Learned estimates of DFT results for known or invented materials:

crystal; functional; remark; result
AlP–Al0.3125Ga0.6875Sb0.8125P0.1875 heterointerface, strained to GaAs (110); ML-HSE06 + spin-orbit coupling; this method failed a lab check; valence band step from Al0.3125Ga0.6875Sb0.8125P0.1875 to AlP -1.69 eV
InP1−xSbx (x = 0.1875)–ZnS1−xTex (x = 0.5) heterointerface, strained to InP (110); ML-HSE06 + spin-orbit coupling; this method failed a lab check; valence band step from ZnS0.5Te0.5 to InP0.8125Sb0.1875 0.48 eV
In0.375Ga0.625As0.875Sb0.125–MgSe heterointerface, strained to InAs (001); ML-HSE06 + spin-orbit coupling; this method failed a lab check; valence band step from MgSe to In0.375Ga0.625As0.875Sb0.125 1.93 eV
In0.0625Ga0.9375As0.4375P0.5625–InxGa1−xAs (x = 0.6875) heterointerface, strained to In0.625Al0.375As (001); ML-HSE06 + spin-orbit coupling; this method failed a lab check; valence band step from In0.6875Ga0.3125As to In0.0625Ga0.9375As0.4375P0.5625 0.06 eV
Si0.125Ge0.875/ZnSe0.8125Te0.1875 on In0.1875Al0.125Ga0.6875As(110); ML-HSE06 + spin-orbit coupling; this method failed a lab check; valence band step from ZnSe0.8125Te0.1875 to Si0.125Ge0.875 1.27 eV
In0.25Al0.4375Ga0.3125Sb–ZnTe heterointerface, strained to In0.5Al0.5As (001); ML-HSE06 + spin-orbit coupling; this method failed a lab check; valence band step from ZnTe to In0.25Al0.4375Ga0.3125Sb 0.76 eV
InxGa1−xAs (x = 0.3125)–GaAs heterointerface, strained to MgS (110); ML-HSE06 + spin-orbit coupling; this method failed a lab check; valence band step from GaAs to In0.3125Ga0.6875As 0.16 eV
In0.4375Ga0.5625As0.625P0.375–Zn0.6875Mg0.3125S0.875Se0.125 heterointerface, strained to GaAs (110); ML-HSE06 + spin-orbit coupling; this method failed a lab check; valence band step from Zn0.6875Mg0.3125S0.875Se0.125 to In0.4375Ga0.5625As0.625P0.375 1.63 eV
GaAs0.875Sb0.125/Al0.4375Ga0.5625As on GaAs(001); ML-HSE06 + spin-orbit coupling; this method failed a lab check; valence band step from Al0.4375Ga0.5625As to GaAs0.875Sb0.125 0.48 eV
AlxGa1−xP (x = 0.75)–InxAl1−xP (x = 0.25) heterointerface, strained to GaAs (001); ML-HSE06 + spin-orbit coupling; this method failed a lab check; valence band step from In0.25Al0.75P to Al0.75Ga0.25P 0.08 eV
InAs–In0.125Al0.875As0.3125Sb0.6875 heterointerface, strained to GaSb (001); ML-HSE06 + spin-orbit coupling; this method failed a lab check; valence band step from In0.125Al0.875As0.3125Sb0.6875 to InAs -0.12 eV
GaAs0.875Sb0.125/GaAs0.9375Sb0.0625 on GaAs(110); ML-HSE06 + spin-orbit coupling; this method failed a lab check; valence band step from GaAs0.9375Sb0.0625 to GaAs0.875Sb0.125 0.11 eV
Si0.53125Ge0.34375Sn0.125–AlxGa1−xAs (x = 0.9375) heterointerface, strained to Ge (110); ML-HSE06 + spin-orbit coupling; this method failed a lab check; valence band step from Al0.9375Ga0.0625As to Si0.53125Ge0.34375Sn0.125 0.92 eV
InxGa1−xAs (x = 0.5)–In0.125Al0.5625Ga0.3125P heterointerface, strained to GaP (110); ML-HSE06 + spin-orbit coupling; this method failed a lab check; valence band step from In0.125Al0.5625Ga0.3125P to In0.5Ga0.5As 1.20 eV
HgxZn1−xSe (x = 0.3125)–AlxGa1−xAs (x = 0.8125) heterointerface, strained to GaAs (001); ML-HSE06 + spin-orbit coupling; this method failed a lab check; valence band step from Al0.8125Ga0.1875As to Hg0.3125Zn0.6875Se -0.12 eV
InxGa1−xAs (x = 0.3125)–AlP1−xSbx (x = 0.0625) heterointerface, strained to GaAs (001); ML-HSE06 + spin-orbit coupling; this method failed a lab check; valence band step from AlP0.9375Sb0.0625 to In0.3125Ga0.6875As 0.78 eV
In0.6875Al0.3125P/In0.5Al0.125Ga0.375As0.5P0.5 on GaAs(001); ML-HSE06 + spin-orbit coupling; this method failed a lab check; valence band step from In0.5Al0.125Ga0.375As0.5P0.5 to In0.6875Al0.3125P -0.37 eV
Ge–Al0.1875Ga0.8125As0.75P0.25 heterointerface, strained to Ge (001); ML-HSE06 + spin-orbit coupling; this method failed a lab check; valence band step from Al0.1875Ga0.8125As0.75P0.25 to Ge 0.72 eV
In0.25Al0.6875Ga0.0625As0.75P0.25–In0.3125Ga0.6875As0.8125P0.1875 heterointerface, strained to In0.5625Al0.4375P (001); ML-HSE06 + spin-orbit coupling; this method failed a lab check; valence band step from In0.3125Ga0.6875As0.8125P0.1875 to In0.25Al0.6875Ga0.0625As0.75P0.25 -0.44 eV
GaAs0.5Sb0.5/GaAs0.9375P0.0625 on InP(001); ML-HSE06 + spin-orbit coupling; this method failed a lab check; valence band step from GaAs0.9375P0.0625 to GaAs0.5Sb0.5 0.21 eV
InxGa1−xAs (x = 0.625)–InxAl1−xP (x = 0.375) heterointerface, strained to GaAs (001); ML-HSE06 + spin-orbit coupling; this method failed a lab check; valence band step from In0.375Al0.625P to In0.625Ga0.375As 1.01 eV
InxAl1−xAs (x = 0.8125)–Al0.8125Ga0.1875As0.0625Sb0.9375 heterointerface, strained to GaSb (001); ML-HSE06 + spin-orbit coupling; this method failed a lab check; valence band step from Al0.8125Ga0.1875As0.0625Sb0.9375 to In0.8125Al0.1875As -0.28 eV
InxGa1−xP (x = 0.3125)–In0.125Al0.375Ga0.5As heterointerface, strained to GaAs (001); ML-HSE06 + spin-orbit coupling; this method failed a lab check; valence band step from In0.125Al0.375Ga0.5As to In0.3125Ga0.6875P -0.26 eV
Al0.8125Ga0.1875As/In0.6875Ga0.3125P on AlAs(001); ML-HSE06 + spin-orbit coupling; this method failed a lab check; valence band step from In0.6875Ga0.3125P to Al0.8125Ga0.1875As -0.04 eV